At the ML-r²SCAN level, a-Ni0.68Al0.17B0.15 (remark: a learned potential made the glass) shows an energy of formation from the elements of -0.26 eV/atom.